Crystal	Theory	Remark	Formation energy per atom [eV per atom]
a-SiBAlON (19.9 at.% Si, 16.6 at.% B, 5 at.% Al, 31.6 at.% O and 26.9 at.% N)	ML-r2SCAN+rVV10	a learned potential made the glass	-1.9